Estimates from a network trained on simulations for real and hypothetical materials (not calculations):

olivine-type Ca2SiSe4, substitutional Zr impurity at the Ca site
functional: ML-r²SCAN+rVV10 with HSE06 band edges
remark: further charges may be stable
trap level Et − Ev (+/0): 2.24 eV

tricadmium silicate (Cd3SiO5) (space group P4/nmm, #129), interstitial H atom
functional: ML-DD-RSH-CAM
remark: further charges may be stable
trap level Et − Ev (+/0): 3.69 eV

yttrium arsenate (YAsO4) (space group I41/amd, #141), substitutional Dy impurity at the O site
functional: ML-DFT-HSE06
remark: further charges may be stable; 4f levels left out
trap level Et − Ev (+/0): 3.78 eV

Ga3SbAs2 (space group Imma, #74), substitutional Mg impurity at the Ga site
functional: ML-r²SCAN+rVV10 with HSE06 band edges
remark: further charges may be stable
trap level Et − Ev (+/0): 0.01 eV

C6H4CsNO3 (space group P21/c, #14), substitutional Cl impurity at the O site
functional: ML-DFT-HSE06
remark: further charges may be stable
trap level Et − Ev (+/0): 1.82 eV

Sb2O5 (space group P63/mmc), W on Sb's site
functional: ML-DFT-HSE06
remark: further charges may be stable
trap level Et − Ev (+/0): 2.47 eV

hafnium(IV) nitride (Hf3N4) (space group I-43d, #220), substitutional O impurity at the N site
functional: ML-DD-RSH-CAM
remark: further charges may be stable
trap level Et − Ev (+/0): 1.88 eV

NiSiSe (space group Pca21), C on Se's site
functional: ML-r²SCAN+rVV10 with HSE06 band edges
remark: further charges may be stable
trap level Et − Ev (+/0): 0.18 eV

strontium lutetium hafnium sulfide SrLu2HfS6 (space group C2/m, #12), Sr-on-Hf antisite
functional: ML-DFT-HSE06
remark: further charges may be stable
trap level Et − Ev (+/0): 0.36 eV

Re2(SeO3)2(SeO4) (space group C2/c), F on O's site
functional: ML-DFT-HSE06
remark: further charges may be stable
trap level Et − Ev (+/0): 1.30 eV

scandium niobate (ScNbO4) (space group I41/a, #88), Nb-on-Sc antisite
functional: ML-DFT-HSE06
remark: further charges may be stable
trap level Et − Ev (+/0): 4.19 eV

ScSiO3 (space group C2/m), Cl on O's site
functional: ML-DD-RSH-CAM
remark: further charges may be stable
trap level Et − Ev (+/0): 4.61 eV

lead protactinium selenide PbPa2Se6 (space group P-31m, #162), Se self-interstitial
functional: ML-r²SCAN+rVV10 with HSE06 band edges
remark: further charges may be stable
trap level Et − Ev (+/0): 0.30 eV

potassium erbium oxide KErO2 (space group R-3m, #166), O monovacancy
functional: ML-DFT-HSE06
remark: further charges may be stable; 4f levels left out
trap level Et − Ev (+/0): 4.29 eV

GaTiTaO6 (space group Pna21), N on O's site
functional: ML-r²SCAN with HSE06 band edges
remark: further charges may be stable
trap level Et − Ev (+/0): 1.43 eV

terbium vanadate (TbVO4) (space group I41/amd, #141), interstitial Tm atom
functional: ML-DD-RSH-CAM
remark: further charges may be stable; 4f levels left out
trap level Et − Ev (+/0): 4.40 eV